ZnSiO3 in R3m by ML-r²SCAN => reflectance below the gap 0.082
CaZnO2 in R-3m by ML-HSE06 => reflectance below the gap 0.101
Y2Zn2O5 in Pna21 by ML-r2SCAN and HSE06 => reflectance below the gap 0.097
FrCsK2Th2Br12 in P-31c by ML-r2SCAN and r2SCAN+rVV10 => reflectance below the gap 0.0631
Sr4Ag8SnGe3Te9Se7 in Pna21 by ML-r2SCAN and r2SCAN+rVV10 => reflectance below the gap 0.240
Sr2ZnIrO6 in Fm-3m by ML-r2SCAN and HSE06 => reflectance below the gap 0.165
LaTi3O6 in P21/m by ML-HSE06 => reflectance below the gap 0.158
SrBiF7 in P21/m by ML-HSE06 => reflectance below the gap 0.0491
K2CrO4 in Cmcm by ML-r²SCAN => reflectance below the gap 0.0592
CoSO4 in Pnma by ML-r2SCAN+U and HSE06 => reflectance below the gap 0.069
Cs3Ba4TlV4Te16 in P-1 by ML-r²SCAN => reflectance below the gap 0.222
SrNb2O3(PO4)2 in R-3c by ML-r²SCAN => reflectance below the gap 0.102
Sr7Sc3Ta3O20 in Cmm2 by ML-HSE06 => reflectance below the gap 0.116
Rb2CuF4 in Cmce by ML-r2SCAN+rVV10 and HSE06 => reflectance below the gap 0.0395
Ba7Cu6P3O12F17 in Cm by ML-HSE06 => reflectance below the gap 0.0589
LaRhO3 in Pnma by ML-r²SCAN => reflectance below the gap 0.252
C6H8B2O4 in Cm by ML-HSE06 => reflectance below the gap 0.0597
CaMgSnO4 in Imma by ML-r²SCAN => reflectance below the gap 0.085
TcGe3H6C4Se7S4 in C2/c by ML-r2SCAN and r2SCAN+rVV10 => reflectance below the gap 0.168
K3Na3Hf2FeO9 in Pmmm by ML-HSE06 => reflectance below the gap 0.090
MgMoO4 in I41/amd by ML-HSE06 => reflectance below the gap 0.081
BaY2S4 in Pnma by ML-r2SCAN and r2SCAN+rVV10 => reflectance below the gap 0.161
TeBr4 in P2/c by ML-HSE06 => reflectance below the gap 0.149
CaFeScO4 in P4122 by ML-r2SCAN+U and HSE06 => reflectance below the gap 0.107
TlBrF4 in Immm by ML-r²SCAN => reflectance below the gap 0.0671
Dy6VPO14 in C2/m by ML-HSE06 => reflectance below the gap 0.102
K2ZnGeO4 in Cmc21 by ML-r²SCAN => reflectance below the gap 0.0654
Ba3Ti2Co4P6O24 in R-3 by ML-HSE06 => reflectance below the gap 0.081
BiTaO4 in I41/amd by ML-HSE06 => reflectance below the gap 0.132
Na5SiAs3 in P21/c by ML-r²SCAN => reflectance below the gap 0.203
La2NiAlO6 in C2/m by ML-r2SCAN+U and HSE06 => reflectance below the gap 0.149
Ba2Y2O5 in C2/m by ML-r²SCAN => reflectance below the gap 0.106